Surrogate-model predictions

When ZrTe2(0001) on MgF2(101) is calculated with ML-r2SCAN+rVV10 (remark: this method failed a lab check: work of separation), the work of separation is 0.23 J/m².